Learned estimates of DFT results for known or invented materials (not simulated directly)

At the ML-r²SCAN+rVV10 level, amorphous Ti66Ni34 oxide (remark: a learned potential made the glass) shows an average cation coordination of 5.4.
At the ML-r²SCAN+rVV10 level, a-Ti18.4Si10.9Y2.7Al2O65.9 (remark: a learned potential made the glass) shows an average cation coordination of 5.0.
According to ML-r²SCAN+rVV10, amorphous Ag70Zn18Sn12 oxide (remark: a learned potential made the glass) has an average cation coordination of 4.9.
According to ML-r²SCAN+rVV10, a-Sn19.4Si10.9Ga3.7O66 (remark: a learned potential made the glass) has an average cation coordination of 5.0.